Machine-learning estimates, not calculations

LaRh(010) [Cmcm]/RuAs2(010) [Pnnm] was studied in ML-r²SCAN+rVV10 (remark: this method failed a lab check: work of separation), where its ideal work of separation equals 2.09 J/m^2.
Within ML-r²SCAN+rVV10, KBr(110) [Fm-3m]/BeO(11-20) [P6_3mc] is found to have an ideal work of separation of 0.35 J/m^2.
Within ML-r²SCAN+rVV10, YB6(111) [Pm-3m]/YB2(10-11) [P6/mmm] is found to have an ideal work of separation of 2.59 J/m^2.
Within ML-r²SCAN+rVV10, P42/mnm MoO2(100) on P4/mmm CoPt(100) is found to have an ideal work of separation of 1.99 J/m^2.
WC(10-10) [P-6m2]/HfIr3(110) [Pm-3m] was studied in ML-r²SCAN+rVV10, where its ideal work of separation equals 5.34 J/m^2.
Within ML-r²SCAN+rVV10, F-43m TmNiSb(110) on I-42d CuGaS2(110) is found to have an ideal work of separation of 1.44 J/m^2.
TiO2(112) [I4_1/amd]/Cu3TaSe4(100) [P-43m] was studied in ML-r²SCAN+rVV10, where its ideal work of separation equals 0.4 J/m^2.
Hf(0001) [P6_3/mmc]/BaTe(100) [Fm-3m] was studied in ML-r²SCAN+rVV10 (remark: this method failed a lab check: work of separation), where its ideal work of separation equals 1.1 J/m^2.
Within ML-r²SCAN+rVV10, I4/m Ti4O5(101) on P63/mmc WSe2(0001) (remark: this method failed a lab check: work of separation) is found to have an ideal work of separation of 1.07 J/m^2.
Within ML-r²SCAN+rVV10, ScSe(100) [Fm-3m]/Na2Se(110) [Fm-3m] (remark: this method failed a lab check: work of separation) is found to have an ideal work of separation of 0.37 J/m^2.
Within ML-r²SCAN+rVV10, InTaO4(110) [P2/c]/RbO(001) [Immm] is found to have an ideal work of separation of 0.42 J/m^2.
Within ML-r²SCAN+rVV10, TmAu(100) [Pm-3m]/Gd2BiO2(001) [I4/mmm] is found to have an ideal work of separation of 2.71 J/m^2.
Ga(010) on VSi-ended V3Si(001) (A15 structure) was studied in ML-r²SCAN+rVV10 (remark: this method has passed no lab check, and failed one on pairs that react), where its ideal work of separation equals 2.98 J/m^2.
LaZn5(0001) [P6/mmm]/NdCd(111) [Pm-3m] was studied in ML-r²SCAN+rVV10, where its ideal work of separation equals 2.66 J/m^2.
Mg(10-10) [P6_3/mmc]/LaCuOSe(101) [P4/nmm] was studied in ML-r²SCAN+rVV10 (remark: this method failed a lab check: work of separation), where its ideal work of separation equals 1.04 J/m^2.
Pm-3m TiTc(100) on P6/mmm ZrB2(0001) was studied in ML-r²SCAN+rVV10, where its ideal work of separation equals 6.05 J/m^2.